Rough figures, taken from calculations and perturbed at random.

Method: approximate HSE06 hybrid DFT; property: (0/1-) level relative to the valence band maximum; structure: a zinc–antimony defect pair (Zn_Si–Sb_Si) in Si; value: about 0.71 eV.
Entry for a vacancy–tin defect pair (V_Hf–Sn_Hf) in m-HfO₂ (remark: the host may rearrange around Sn_Hf–v_Hf(-1); the host may rearrange around Sn_Hf–v_Hf(-2); Sn_Hf–v_Hf can rearrange into a lower defect): approximate HSE06 hybrid DFT (1-/2-) level relative to the valence band maximum = 1.6 eV.
For the (1-/2-) level relative to the valence band maximum for a vacancy–phosphorus defect pair (V_Si–P_Si) in 4H-SiC (No. 186) (remark: P_Si–v_Si can rearrange into a lower defect), the approximate r2SCAN meta-GGA value is about 1.79 eV.
For reference, the approximate HSE06 hybrid DFT (2+/1+) level relative to the valence band maximum for a titanium–magnesium defect pair (Ti_Hf–Mg_Hf) in HfZrO₄ (No. 7, ordered alloy) (remark: the host may rearrange around Mg_Hf–Ti_Hf(+2); the host may rearrange around Mg_Hf–Ti_Hf(+1)) is about 0.48 eV.
The approximate HSE06 hybrid DFT functional places the (1-/2-) level relative to the valence band maximum for a vacancy–fluorine defect pair (V_O–F_O) in θ-Al₂O₃ (remark: at or just beyond a band edge in HSE06) at about 6.8 eV.
Using approximate PBE0, we find that the (3+/2+) level relative to the valence band maximum for a tungsten–tin defect pair (W_In–Sn_Ga) in InGaZnO₄ (No. 10, ordered alloy) (remark: Sn_Ga–W_In(+3) can rearrange into a lower defect; Sn_Ga–W_In(+2) can rearrange into a lower defect) is 3.08 eV.
For reference, the approximate r2SCAN meta-GGA (0/1-) level relative to the valence band maximum for a vacancy–boron defect pair (V_Si–B_Si) in zinc-blende SiGe (No. 216, ordered alloy) (remark: B_Si–v_Si can rearrange into a lower defect) is about -0.2 eV.
With approximate r2SCAN meta-GGA, the (6+/4+) level relative to the valence band maximum for a nitrogen–aluminum defect pair (N_O–Al_Hf) in HfZrO₄ (No. 7, ordered alloy) (remark: the host may rearrange around Al_Hf–N_O(+6); Al_Hf–N_O(+6) may not be converged; Al_Hf–N_O(+4) has rearranged away from the named sites) is about -0.12 eV.
When Ca on Al's site next to Ca on Al's site in alpha-Al2O3 (R-3c) is treated with approximate HSE06 hybrid DFT, the (0/1-) level relative to the valence band maximum is 1.68 eV.
The (4+/3+) level relative to the valence band maximum that approximate r2SCAN meta-GGA assigns to a tungsten–fluorine defect pair (W_In–F_O) in InGaZnO₄ (No. 10, ordered alloy) (remark: F_O–W_In(+4) may not be converged) is 0.84 eV.
Checked the approximate PBE0 (0/1-) level relative to the valence band maximum for lanthanum incorporated on the hafnium sublattice (La_Hf) in HfZrO₄ (No. 7, ordered alloy) and got about 1.01 eV.
The approximate PBE0 result for the (2+/0) level relative to the valence band maximum of N on O's site next to N on O's site in θ-Al2O3 (C2/m) is about 2.40 eV.
Evaluating the (0/1-) level relative to the valence band maximum for a titanium–lutetium defect pair (Ti_Hf–Lu_Hf) in monoclinic HfO₂ with approximate PBE0 gives about 1.13 eV.
For reference, the approximate HSE06 hybrid DFT (2+/0) level relative to the valence band maximum for an oxygen–oxygen defect pair (Oᵢ–Oᵢ) in HfZrO₄ (No. 7, ordered alloy) is 0.90 eV.
Approximate r2SCAN meta-GGA | O on C's site next to P on C's site in C (Fd-3m) | (0/1-) level relative to the valence band maximum | about 2.55 eV
We report the approximate HSE06 hybrid DFT (2+/0) level relative to the valence band maximum for Mg on Ga's site next to a vacancy of P in zinc-blende GaP (F-43m) as 0.3 eV.
